La6 Rh3 Sn3 Y3 Zn4 in P-4m2, (112) face | ML-r²SCAN | work function φ: 3.1 eV